Neural-network predictions:

ML-r2SCAN predicts that I dissolved in Al at 800 K has a free energy change per solute atom on segregation from the bulk to grain boundaries of -1.8 eV.

ML-r2SCAN predicts that K dissolved in Pd at 900 K has a free energy change per solute atom on segregation from the bulk to grain boundaries of -0.9 eV.

ML-r2SCAN predicts that I dissolved in Mo at 500 K has a free energy change per solute atom on segregation from the bulk to grain boundaries of -1.8 eV.

ML-r2SCAN gives Br in an hcp Co matrix (T = 550 K) a free energy change per solute atom on segregation from the bulk to grain boundaries of -1.1 eV.

ML-r2SCAN gives Ba in Ru at 750 K a free energy change per solute atom on segregation from the bulk to grain boundaries of -1.9 eV.

ML-r2SCAN predicts that Pb dissolved in Ir at 450 K has a free energy change per solute atom on segregation from the bulk to grain boundaries of -1.3 eV.

ML-r2SCAN gives Te dissolved in Co at 750 K a free energy change per solute atom on segregation from the bulk to grain boundaries of -0.8 eV.

ML-r2SCAN gives As in hcp Co at 750 K a free energy change per solute atom on segregation from the bulk to grain boundaries of -0.5 eV.

ML-r2SCAN predicts that S in W at 900 K has a free energy change per solute atom on segregation from the bulk to grain boundaries of -2.9 eV.

ML-r2SCAN predicts that H dissolved in Ni at 650 K has a free energy change per solute atom on segregation from the bulk to grain boundaries of -0.3 eV.

ML-r2SCAN predicts that H dissolved in Ta at 900 K has a free energy change per solute atom on segregation from the bulk to grain boundaries of -0.6 eV.

ML-r2SCAN gives V dissolved in Ti at 550 K a free energy change per solute atom on segregation from the bulk to grain boundaries of -0.2 eV.

ML-r2SCAN predicts that Mo in Ti at 750 K has a free energy change per solute atom on segregation from the bulk to grain boundaries of -0.4 eV.

ML-r2SCAN predicts that Zn in hcp Co at 700 K has a free energy change per solute atom on segregation from the bulk to grain boundaries of -0.1 eV.

ML-r2SCAN gives Au in Ru at 500 K a free energy change per solute atom on segregation from the bulk to grain boundaries of -0.7 eV.

ML-r2SCAN predicts that In dissolved in Ag at 450 K has a free energy change per solute atom on segregation from the bulk to grain boundaries of -0.1 eV.

ML-r2SCAN gives Cl dissolved in Au at 600 K a free energy change per solute atom on segregation from the bulk to grain boundaries of -0.5 eV.

ML-r2SCAN predicts that Au dissolved in Cu at 800 K has a free energy change per solute atom on segregation from the bulk to grain boundaries of -0.3 eV.

ML-r2SCAN predicts that Sr in Ag at 500 K has a free energy change per solute atom on segregation from the bulk to grain boundaries of -0.9 eV.

ML-r2SCAN predicts that F in Ta at 400 K has a free energy change per solute atom on segregation from the bulk to grain boundaries of -1.5 eV.

ML-r2SCAN predicts that Nb dissolved in Pt at 700 K has a free energy change per solute atom on segregation from the bulk to grain boundaries of -0.1 eV.

ML-r2SCAN predicts that Mg dissolved in Co at 700 K has a free energy change per solute atom on segregation from the bulk to grain boundaries of -0.5 eV.

ML-r2SCAN gives In dissolved in Pt at 650 K a free energy change per solute atom on segregation from the bulk to grain boundaries of -0.2 eV.

ML-r2SCAN gives H dissolved in Al at 650 K a free energy change per solute atom on segregation from the bulk to grain boundaries of -0.2 eV.

ML-r2SCAN gives Cl dissolved in Co at 800 K a free energy change per solute atom on segregation from the bulk to grain boundaries of -1.2 eV.

ML-r2SCAN gives Cr dissolved in Ag at 600 K a free energy change per solute atom on segregation from the bulk to grain boundaries of 0.0 eV.

ML-r2SCAN predicts that Ca dissolved in Ir at 500 K has a free energy change per solute atom on segregation from the bulk to grain boundaries of -1.5 eV.

ML-r2SCAN predicts that O dissolved in Cu at 500 K has a free energy change per solute atom on segregation from the bulk to grain boundaries of -0.9 eV.

ML-r2SCAN predicts that Te dissolved in Ni at 750 K has a free energy change per solute atom on segregation from the bulk to grain boundaries of -0.9 eV.

ML-r2SCAN gives K in Ni at 550 K a free energy change per solute atom on segregation from the bulk to grain boundaries of -2.0 eV.

ML-r2SCAN gives Se dissolved in Rh at 550 K a free energy change per solute atom on segregation from the bulk to grain boundaries of -1.1 eV.

ML-r2SCAN gives P in Ni at 550 K a free energy change per solute atom on segregation from the bulk to grain boundaries of -1.1 eV.